Estimates for ideal, clean interfaces

a Cmcm Pd3Te2(010)/Pa-3 FeS2(100) stack was studied in ML-predicted r2SCAN+rVV10 (remark: this method failed a lab check: work of separation), where its work of separation equals 1.38 J/m2.

a Pd(111) coating on tungsten carbide-type TaN(10−10) was studied in ML-predicted r2SCAN+rVV10 (remark: this method has passed no lab check, and failed one on pairs that react), where its work of separation equals 2.41 J/m2.

a Ccce AuSn4(001)/Fm-3m LaBi(100) stack was studied in ML-predicted r2SCAN+rVV10, where its work of separation equals 0.91 J/m2.

a P63/mmc Os(10-11)/Pnma Sr2Ge(010) stack was studied in ML-predicted r2SCAN+rVV10 (remark: this method failed a lab check: work of separation), where its work of separation equals 2.82 J/m2.

a P6322 Ni3N(10-11)/C2/m Sr2Ru3O10(100) stack was studied in ML-predicted r2SCAN+rVV10, where its work of separation equals 2.43 J/m2.

Within ML-predicted r2SCAN+rVV10, P63/mmc Er(0001) on P4/mmm MnPt(101) is found to have a work of separation of 3.32 J/m2.

Within ML-predicted r2SCAN+rVV10, a Pm-3m RbAu(110)/Pm-3m SrTiO3(110) stack is found to have a work of separation of 0.88 J/m2.

Within ML-predicted r2SCAN+rVV10, a Pm-3m HoTl(110)/Pm-3m LaAlO3(110) stack (remark: this method failed a lab check: work of separation) is found to have a work of separation of 2.07 J/m2.

a Co(0001) coating on BeAl2O4(101) was studied in ML-predicted r2SCAN+rVV10 (remark: this method failed a lab check: a work of adhesion's change between two substrates), where its work of separation equals 1.38 J/m2.

Within ML-predicted r2SCAN+rVV10, a P63/mmc AgAlO2(10-10)/Fm-3m PbS(110) stack is found to have a work of separation of 0.61 J/m2.

a Pm-3m TbMg(110)/Pm-3m LiTl(110) stack was studied in ML-predicted r2SCAN+rVV10, where its work of separation equals 1.44 J/m2.

Within ML-predicted r2SCAN+rVV10, I4/mmm Pt2Si(101) on Cmm2 V2MoO8(010) (remark: this method failed a lab check: work of separation) is found to have a work of separation of 1.31 J/m2.

a P6/mmm VB2(10-12)/Pm-3m PdCu3(100) stack was studied in ML-predicted r2SCAN+rVV10, where its work of separation equals 3.72 J/m2.

R-3m KLaS2(0001) on P63/mmc Li3P(0001) was studied in ML-predicted r2SCAN+rVV10, where its work of separation equals 0.59 J/m2.

Within ML-predicted r2SCAN+rVV10, a Fm-3m TiN(100)/Fm-3m PbS(110) stack (remark: this method failed a lab check: work of separation) is found to have a work of separation of 0.91 J/m2.

Within ML-predicted r2SCAN+rVV10, P21/c Pt5Se4(001) on Cmcm BaPd(010) is found to have a work of separation of 1.5 J/m2.

a P-3m1 La2O2S(0001)/Fm-3m KI(100) stack was studied in ML-predicted r2SCAN+rVV10, where its work of separation equals 0.32 J/m2.

a Pmn21 Cu2HgSiSe4(010)/I4/mmm Bi2O2Se(101) stack was studied in ML-predicted r2SCAN+rVV10, where its work of separation equals 0.4 J/m2.

P63/mmc Hf(10-10) on P63/mmc Ti2AlN(10-10) was studied in ML-predicted r2SCAN+rVV10, where its work of separation equals 2.88 J/m2.

Within ML-predicted r2SCAN+rVV10, an Im-3m Mo(110)/Pnma Ca2Si(001) stack (remark: this method failed a lab check: work of separation) is found to have a work of separation of 2.3 J/m2.

a P4/mmm CuAu(110)/P21/c TaON(11-1) stack was studied in ML-predicted r2SCAN+rVV10 (remark: this method failed a lab check: work of separation), where its work of separation equals 1.24 J/m2.

a P63/mmc Ti2GaC(10-10)/P4/mbm Nb3B2(100) stack was studied in ML-predicted r2SCAN+rVV10, where its work of separation equals 2.91 J/m2.

Within ML-predicted r2SCAN+rVV10, a P42/mnm TaO2(110)/Fm-3m LiBr(100) stack (remark: this method failed a lab check: work of separation) is found to have a work of separation of 0.86 J/m2.

a C2/m BaBiO3(111)/F-43m TbNiSb(110) stack was studied in ML-predicted r2SCAN+rVV10, where its work of separation equals 2.95 J/m2.

Within ML-predicted r2SCAN+rVV10, a Fm-3m LiF(100)/Fm-3m RbF(100) stack is found to have a work of separation of 0.34 J/m2.

a Fm-3m ScB12(100)/Fm-3m Cu(100) stack was studied in ML-predicted r2SCAN+rVV10, where its work of separation equals 3.48 J/m2.

Within ML-predicted r2SCAN+rVV10, a F-43m NbRuSb(110)/Pnma ThSe2(101) stack is found to have a work of separation of 1.33 J/m2.

a P-3m1 Sc2C(01-11)/I4/mmm HfH2(112) stack was studied in ML-predicted r2SCAN+rVV10, where its work of separation equals 2.57 J/m2.

Within ML-predicted r2SCAN+rVV10, a P63/mmc Co(0001)/P-3m1 CaMg2N2(0001) stack (remark: this method failed a lab check: work of separation) is found to have a work of separation of 1.35 J/m2.

Within ML-predicted r2SCAN+rVV10, an I4/mmm Y2BiO2(101)/P-3m1 TiSe2(0001) stack is found to have a work of separation of 0.99 J/m2.

Within ML-predicted r2SCAN+rVV10, a P4/nmm LaSF(101)/Fm-3m MgO(100) stack is found to have a work of separation of 0.5 J/m2.

Within ML-predicted r2SCAN+rVV10, a Pnma IrGe(001)/I4/mcm W2B(101) stack is found to have a work of separation of 4.25 J/m2.